Estimated by a model fitted to DFT

Compound & Symmetry & Case & Theory & Result \\
\hline
SiGe & - & interstitially diffusing P carrying total charge 0, ordered zinc-blende & ML-predicted HSE06 & kinetic barrier to long-range diffusion 0.71 eV \\
ZrO2 & P42/nmc & Ta_i with charge +1, tetragonal & ML-predicted r2SCAN & activation energy for migration 1.96 eV \\
germanium & - & O on the Ge site paired with a Ge vacancy in charge state -2 & ML-HSE06 & activation energy for migration 1.73 eV \\
GeO2 & P3121 & Te on interstitial sites in charge state +6, α-quartz & ML-r2SCAN & rate-limiting migration barrier 2.06 eV \\
ZrSiO4 & I41/amd & Cl in interstitial configuration [+3], zircon-type & ML-estimated r2SCAN & energy barrier for diffusion (excluding formation) 1.16 eV \\
InP & F-43m & diffusing N interstitials [-1], zinc-blende & surrogate r2SCAN & migration barrier 1.55 eV \\
NiSi2 & Fm-3m & Pt_Si + V_Si complex, fluorite-type & ML-predicted r2SCAN & migration energy 1.89 eV \\
ZnSe & - & diffusing Ge interstitials, q = -2, zinc-blende & ML-estimated HSE06 & hopping barrier for long-range diffusion 1.06 eV \\
NiSi & Pnma & Bi migration by the vacancy mechanism, orthorhombic, on Si's site, paired with a vacancy of Si & estimated r2SCAN & migration barrier 1.91 eV \\
GaP & - & Mo interstitial carrying total charge +1, zinc-blende & ML-HSE06 & activation energy for migration 1.35 eV \\
HfO2 & - & S_O–V_O pair, q = -2, monoclinic & estimated HSE06 & kinetic barrier to long-range diffusion 3.46 eV \\
TiC & Fm-3m & W migration by the vacancy mechanism, rock-salt, on C's site, paired with a vacancy of C & ML-predicted r2SCAN & long-range migration barrier 4.56 eV \\
garnet Y3Al5O12 & - & +2 state of interstitially diffusing Nb & ML-estimated HSE06 & migration energy 1.28 eV \\
SrTiO3 & - & Se substituting O and migrating via a O vacancy [0], tetragonal & ML-predicted r2SCAN & activation energy for migration 2.27 eV \\
TiO2 & - & vacancy-mediated Ni_Ti (V_Ti partner) carrying total charge +2, anatase & surrogate HSE06 & long-range migration barrier 2.44 eV \\
SiC & F-43m & vacancy-mediated hafnium diffusion, 3C, on Si's site, paired with a vacancy of Si, charge -1 & ML-predicted r2SCAN & hopping barrier for long-range diffusion 4.09 eV \\
BeO & P63mc & Ge migration by the interstitial mechanism, wurtzite, charge 0 & ML-predicted r2SCAN & migration barrier 1.07 eV \\
LaAlO3 & - & B on interstitial sites, q = -1, rhombohedral & estimated r2SCAN & migration barrier 1.85 eV \\
MgO & Fm-3m & -1 state of Mg-site B with an adjacent Mg vacancy, rock-salt & surrogate HSE06 & migration enthalpy 2.18 eV \\
AlN & - & Sb atom at an interstitial site, q = +1, wurtzite & ML-predicted r2SCAN & hopping barrier for long-range diffusion 1.54 eV \\
rutile SnO2 & - & vacancy-mediated Y_Sn (V_Sn partner) [-5] & estimated r2SCAN & migration barrier 2.74 eV \\
θ-Al2O3 & - & +2 state of the Cu interstitial & ML-predicted HSE06 & migration barrier 0.5 eV \\
AlAs & F-43m & interstitially diffusing Ni in the +2 charge state, zinc-blende & estimated r2SCAN & diffusion barrier 0.79 eV \\
rhombohedral LiTaO3 & - & interstitially diffusing Zr in charge state +2 & surrogate r2SCAN & activation energy for migration 1.9 eV \\
GaN & P63mc & diffusing As interstitials [+1], wurtzite & ML-r2SCAN & activation energy for migration 1.06 eV \\
zinc-blende GaAs & - & interstitial Sn atom [+4] & surrogate r2SCAN & migration barrier 1.86 eV \\
HfSiO4 & - & interstitial Ta atom in the +3 charge state, zircon-type & ML-r2SCAN & hopping barrier for long-range diffusion 0.73 eV \\
zinc-blende ZnS & - & Pd_int^+3 & estimated HSE06 & kinetic barrier to long-range diffusion 0.84 eV \\
β-Si3N4 & - & C on interstitial sites in the -2 charge state & estimated r2SCAN & migration barrier 1.01 eV \\
TaC & - & C-site Sn with an adjacent C vacancy, rock-salt & ML-estimated r2SCAN & hopping barrier for long-range diffusion 4.78 eV \\
Si & - & interstitial Cd atom, q = +2, diamond-cubic & ML-estimated HSE06 & migration barrier 0.61 eV \\
Ir & - & Pt_Ir with a neighbouring V_Ir, fcc & estimated r2SCAN & migration enthalpy 2.55 eV \\